Predictions of a model fitted to DFT for materials that may not exist (not first-principles results).

compound	space group	case	theory	remark	transition level below conduction band (0/-1) [eV]
LaB₂O₄F	P3₂, no. 145	Fᵢ center	ML-r²SCAN with HSE06 band edges	further charges may be stable	5.84
Cs₅Nb₂S₄Cl₉	Immm, no. 71	O_Cl center	ML-r²SCAN+rVV10 with HSE06 band edges	further charges may be stable	1.57
Ca2NF	Fd-3m	Gd on Ca's site	ML-HSE06	further charges may be stable; 4f levels left out	0.66
Sn2Tb2O5S2	#139	Tb antisite on the Sn site	ML-r²SCAN with HSE06 band edges	further charges may be stable; 4f levels left out	1.97